Estimates for ideal, clean interfaces

estimated r2SCAN+rVV10 gives I4/mmm TiGa3(101) on I4/mcm Mo5Si3(101) an interface separation energy of 3.82 J/m2.
estimated r2SCAN+rVV10 predicts that Na (110) deposited on ReB2 (10−10) (remark: this method has passed no lab check, and failed one on pairs that react) has a work of interfacial separation per unit area of 1.99 J/m2.